Formula	Space group	Case	Method	Remark	Result
monoclinic GaSb<sub>2</sub>	#14	-	ML-hybrid DFT (HSE06)	-	estimated E<sub>gap</sub> 0.60 eV
monoclinic CrTi<sub>2</sub>(PO<sub>4</sub>)<sub>3</sub>	#15	-	ML-r²SCAN+U	-	shear elastic modulus 61 GPa
monoclinic SN(P<sub>2</sub>N<sub>7</sub>)	#12	Bi atom occupying a S lattice site (Bi<sub>S</sub>), defect formation energy minimized over growth conditions	ML-r²SCAN+rVV10 with HSE06 band edges	further charges may be stable	defect formation energy at mid-gap 1.84 eV
Hg<sub>0.5</sub>Mg<sub>0.5</sub>Se/In<sub>0.5</sub>Al<sub>0.5</sub>As<sub>0.75</sub>Sb<sub>0.25</sub> interface on a (001) GaSb substrate	-	-	ML-HSE06 with spin–orbit coupling	this method failed a lab check	VBM of Hg<sub>0.5</sub>Mg<sub>0.5</sub>Se relative to In<sub>0.5</sub>Al<sub>0.5</sub>As<sub>0.75</sub>Sb<sub>0.25</sub> -0.85 eV